# Surrogate-model predictions for real and hypothetical materials (not calculations)

[ML-r2SCAN+rVV10 with HSE06 band edges] Cmc21 SrBi2Ta2O9(110) on Fm-3m ZrO2(111): E_v(SrBi2Ta2O9) - E_v(ZrO2) = 0.0 eV
[ML-r2SCAN+rVV10 with HSE06 band edges] Cmcm La3TaO7(110) on P4/mmm K2PdCl4(100): E_v(La3TaO7) - E_v(K2PdCl4) = 0.7 eV
[ML-r2SCAN+rVV10] BrClPdTe (P-1, no. 2): average LTC at 300 K excluding isotope scattering, from r2SCAN Boltzmann transport calculations = 2.1 W/(m·K)
[ML-DFT (r2SCAN)] (Gd,Sr)O_x-inserted amorphous SiO2/HfO2 (inserted cations: 75% Gd, 25% Sr) (remark: a learned potential made the glass; this method failed a lab check; the HfO2 is largely crystalline): threshold voltage shift = -0.67 V
[ML-r2SCAN+rVV10] BaCuAs2 (Cmcm): shear modulus = 33 GPa
[ML-DD-r2SCANH with spin-orbit coupling] BaKO2S2Ta (Pna21, no. 33): predicted energy band gap = 5.2 eV
[ML-r2SCAN+rVV10 with HSE06 band edges] Ga4GeO8(001) [C2/m] with a TiO2(112) [I41/amd] overlayer: E_v(TiO2) - E_v(Ga4GeO8) = 0.2 eV
[ML-r2SCAN with HSE06 band edges] ordered Ga0.75Al0.25N (Pm, no. 6), B-for-N substitution (B_N), in the growth that favours it most (remark: further charges may be stable): formation energy (E_F = E_g/2) = 5.1 eV
[ML-r2SCAN, from the Fermi surface] MgPt2Y6 (Immm, no. 71): ⟨ω_p⟩ = 1.6 eV
[ML-DFT (r2SCAN)] C5TaV4 (Immm, no. 71): electrical resistivity at 300 K = 49 uOhm cm
[ML-r2SCAN+rVV10] As2LaY (R-3m, no. 166): ΔE_f = -1.8 eV atom⁻¹
[ML-r2SCAN+U] Sr3V3Zn2CoF27 (P21): electron effective mass = 27 m0
[ML-hybrid DFT (HSE06)] NaO6SSb (P-31c, no. 163): electronic dielectric constant = 2.9
[ML-HSE06 + spin-orbit coupling] MgS0.125Te0.875/MgSe0.125Te0.875 grown on CdTe(001) (remark: this method failed a lab check): E_c(MgSe0.125Te0.875) - E_c(MgS0.125Te0.875) = 0.0 eV
[ML-r2SCAN with HSE06 band edges] magnesium boronitride (Mg3BN3) (P4/mmm, no. 123), Li-for-Mg substitution (Li_Mg), in the growth that favours it most (remark: further charges may be stable): formation energy (E_F = E_g/2) = 0.4 eV
[ML-r2SCAN+rVV10] Bi4CaO8 (P1, no. 1), neutral O vacancy (V_O), O-rich: formation energy E_f = 1.2 eV